| crystal | theory | remark | ρ [g/cm3] |
|---|---|---|---|
| non-crystalline Ta₀.₅₂Si₀.₃₉B₀.₀₉Ox | ML-r2SCAN+rVV10 | a learned potential made the glass | 5.1 |
| amorphous Ge12Hf12Ag5P71 | ML-r2SCAN+rVV10 | a learned potential made the glass | 5.0 |
| a-Cr–Zr–Si (54 at.% Cr, 24 at.% Zr and 22 at.% Si) | ML-r2SCAN meta-GGA | a learned potential made the glass | 5.9 |
| non-crystalline Hf-Si-Zr-O-N (cation ratio Hf:Si:Zr = 49:34:17, N/(N+O) = 0.59) | ML-r2SCAN+rVV10 | a learned potential made the glass | 7.1 |